Surrogate-model predictions

1. film of cubic Rb2Te(111) on rhombohedral MgAl2Se4(0001): ML-predicted r²SCAN+rVV10 ideal work of separation 0.16 J/m2
2. film of hexagonal YB2(10-11) on hexagonal Tm(0001): ML-predicted r²SCAN+rVV10 ideal work of separation 2.73 J/m2
3. film of cubic TiC(100) on cubic La(100): ML-predicted r²SCAN+rVV10 ideal work of separation 2.16 J/m2
4. Ba(110)/InTaO4(010): ML-predicted r²SCAN+rVV10 (remark: this method failed a lab check: a work of adhesion's change between two substrates) ideal work of separation 2.25 J/m2
5. film of cubic GaP(111)A on cubic ZnS(111)A: ML-predicted r²SCAN+rVV10 ideal work of separation 1.1 J/m2
6. film of cubic PtAl(100) on rhombohedral AlF3(01-12): ML-predicted r²SCAN+rVV10 (remark: this method failed a lab check: work of separation) ideal work of separation 0.91 J/m2
7. film of cubic TiC(100) on orthorhombic SiS2(110): ML-predicted r²SCAN+rVV10 (remark: this method failed a lab check: work of separation) ideal work of separation 0.3 J/m2
8. film of hexagonal TiB2(10-12) on PbFCl-type NdSF(001): ML-predicted r²SCAN+rVV10 (remark: this method failed a lab check: work of separation) ideal work of separation 1.91 J/m2
9. film of cubic PbS(100) on cubic Ba2MgWO6(100): ML-predicted r²SCAN+rVV10 ideal work of separation 1.23 J/m2
10. film of orthorhombic Zr3AlN(021) on trigonal ZrTe2(0001): ML-predicted r²SCAN+rVV10 ideal work of separation 1.54 J/m2
11. film of tetragonal TaP(101) on tetragonal InGaP2(001) [zincblende (100)]: ML-predicted r²SCAN+rVV10 (remark: this method failed a lab check: work of separation) ideal work of separation 1.77 J/m2
12. film of γ-Ni(110) on cubic AgBr(110): ML-predicted r²SCAN+rVV10 (remark: this method failed a lab check: work of separation) ideal work of separation 1.63 J/m2